Surrogate-model predictions

| Compound | Space group | Case | Theory | Remark | Result |
|---|---|---|---|---|---|
| SiGe, ordered as zinc blende (the real alloy is random) | - | S on Si's site next to interstitial H | surrogate HSE06 | - | neutral-state association energy 1.41 eV |
| α-Al2O3 | - | nearest-neighbor pair of a Fe_i interstitial and Si replacing an O atom | ML-HSE06 | shallow levels aren't counted | energy of the 0/-1 transition above the valence band top 5.55 eV |
| β-Si3N4 | P63/m | Ge on Si's site next to P on N's site | surrogate HSE06 | shallow levels aren't counted | transition level above valence band (0/-2) 4.33 eV |
| HfO2 | P21/c | Ti migration by the interstitial mechanism, monoclinic, charge +1 | ML-estimated r2SCAN | - | migration barrier 2.79 eV |